These calculated values have been blurred a little, so none is exact

Within approximate DFT-r2SCAN, interstitial vanadium diffusion in fluorite-type CaF2 (Fm-3m, #225) (q=+2, unpaired electrons: 3) (remark: r2SCAN's barrier changed by -0.35 eV from the smaller supercell to the larger, so it may not be converged in the cell's size) is found to have a barrier to long-range migration in three dimensions of 2.09 eV.